Approximate values: calculated results with some random noise added.

If approximate HSE06 with spin–orbit coupling is used for the Ga₀.₈₁₂₅In₀.₁₈₇₅N/Al₀.₈₁₂₅In₀.₁₈₇₅N interface (substrate: GaN(0001)), the resulting conduction band discontinuity ΔEc (positive if higher in In₀.₁₈₇₅Al₀.₈₁₂₅N) is about 0.8 eV.
Going by approximate HSE06 with spin–orbit coupling, the conduction band discontinuity ΔEc (positive if higher in In₀.₃₇₅Al₀.₆₂₅Sb) for In0.5625Ga0.4375Sb/In0.375Al0.625Sb on InAs0.25Sb0.75(001) (remark: a layer has next to no gap) should be about 0.92 eV.
The conduction band discontinuity ΔEc (positive if higher in CdTe) obtained with approximate HSE06 with spin–orbit coupling for the Cd₀.₅Mg₀.₅Se₀.₀₆₂₅Te₀.₉₃₇₅/CdTe interface (substrate: CdTe(001)) is about -0.17 eV.
The entry for the KNbO₃/BiScO₃ interface (substrate: BiScO₃(001)) (remark: this method failed a lab check: barrier for electrons) records the approximate dielectric-dependent hybrid with spin–orbit coupling conduction band discontinuity ΔEc (positive if higher in BiScO₃) as about 1.24 eV.
The conduction band discontinuity ΔEc (positive if higher in InAs₀.₆₂₅P₀.₃₇₅) for the InP₀.₀₆₂₅As₀.₉₃₇₅/InP₀.₃₇₅As₀.₆₂₅ interface (substrate: InAs₀.₉₃₇₅P₀.₀₆₂₅(001)), according to approximate HSE06 with spin–orbit coupling, is about 0.05 eV.
The conduction band discontinuity ΔEc (positive if higher in InP) for the In₀.₀₆₂₅Ga₀.₉₃₇₅P₀.₃₇₅Sb₀.₆₂₅/InP interface (substrate: InP(001)), according to approximate HSE06 with spin–orbit coupling, is about -0.2 eV.
For the conduction band discontinuity ΔEc (positive if higher in Al₀.₃₁₂₅Ga₀.₆₈₇₅P₀.₀₆₂₅Sb₀.₉₃₇₅) for InAs/Al0.3125Ga0.6875P0.0625Sb0.9375 on GaSb(001), the approximate HSE06 with spin–orbit coupling value is 1.29 eV.
The approximate dielectric-dependent hybrid with spin–orbit coupling conduction band discontinuity ΔEc (positive if higher in β-Al₀.₇₅In₀.₂₅GaO₃) for the β-Al₀.₅In₀.₂₅Ga₁.₂₅O₃/β-In₀.₂₅Al₀.₇₅GaO₃ interface (substrate: β-Ga₂O₃(2̄01)) is 0.3 eV.
